Machine-learning estimates, not calculations

| crystal | functional | W_sep [J/m²] |
|---|---|---|
| P3221 SiO2(10-10)/I41/amd SrCu2O2(100) interface | estimated r2SCAN+rVV10 | 2.3 |
| Pnma Ir3Si4(100)/Pm-3m SrMg(100) interface | estimated r2SCAN+rVV10 | 2.5 |